Estimated by a model fitted to DFT

Within ML-r²SCAN+rVV10, a MgBr2(0001) (P-3m1)/GaN(110) (F-43m) stack is found to have a work of separation of 0.3 J/m².

Within ML-r²SCAN+rVV10, P-6m2 WC(11-20) on Fm-3m Cu(100) is found to have a work of separation of 3.63 J/m².

Within ML-r²SCAN+rVV10, a Cu3Au(111) (Pm-3m)/SmSI(0001) (R-3m) stack (remark: this method failed a lab check: work of separation) is found to have a work of separation of 0.45 J/m².

Within ML-r²SCAN+rVV10, Re(0001) on Ni2Si(100) (Co2Si structure) (remark: this method has passed no lab check, and failed one on pairs that react) is found to have a work of separation of 4.44 J/m².

Fm-3m ThGe(100) on P-6m2 MoP(0001) was studied in ML-r²SCAN+rVV10, where its work of separation equals 3.56 J/m².

Within ML-r²SCAN+rVV10, a HfSi(210) (Pnma)/PdCu3(100) (Pm-3m) stack is found to have a work of separation of 3.54 J/m².

a Ti2O(10-10) (P-3m1)/MgPd(110) (Pm-3m) stack was studied in ML-r²SCAN+rVV10, where its work of separation equals 3.14 J/m².

a Ni3C(01-12) (R-3c)/TaRu(101) (P4/mmm) stack was studied in ML-r²SCAN+rVV10, where its work of separation equals 4.69 J/m².

a W(100) (Pm-3n)/BaSe3(001) (P-42_1m) stack was studied in ML-r²SCAN+rVV10 (remark: this method failed a lab check: work of separation), where its work of separation equals 3.05 J/m².

a MgPd(111) (Pm-3m)/YMg(110) (Pm-3m) stack was studied in ML-r²SCAN+rVV10, where its work of separation equals 2.85 J/m².

Within ML-r²SCAN+rVV10, a ScPt(111) (Pm-3m)/SrRuO3(010) (Pnma) stack is found to have a work of separation of 4.64 J/m².

a CoSi(110) (P2_13)/Ti3InN(100) (Pm-3m) stack was studied in ML-r²SCAN+rVV10, where its work of separation equals 3.32 J/m².

Within ML-r²SCAN+rVV10, a PdCoO2(0001) (R-3m)/ZnPtF6(01-12) (R-3) stack (remark: this method failed a lab check: work of separation) is found to have a work of separation of 1.51 J/m².

a Ti2O(10-10) (P-3m1)/Al4C3(0001) (R-3m) stack was studied in ML-r²SCAN+rVV10 (remark: this method failed a lab check: work of separation), where its work of separation equals 2.5 J/m².

Within ML-r²SCAN+rVV10, an Ag2F(01-11) (P-3m1)/Ir4Si5(001) (P2_1/m) stack is found to have a work of separation of 2.45 J/m².

a Zr3Te(110) (I-4)/Ba2MgWO6(110) (Fm-3m) stack was studied in ML-r²SCAN+rVV10 (remark: this method failed a lab check: work of separation), where its work of separation equals 2.33 J/m².